Estimates, from a fitted model

Each compound, then its ML-estimated fundamental gap [electronvolts]
KAu (Pm3̄m) | 1.8
Bi₉Ag₃Cs₄S₁₇ | 1.0
DyB₂Te₄I | 1.2
LiVCs₂Te₄ | 1.1
AgNb₂K₃Se₁₂ | 1.5
Tm₄B₄Zn₃S₁₅ | 2.9
Be₂MgF₆ | 11.9
Al₂Zn₀.₉₂Cd₀.₀₈Se₄ | 3.3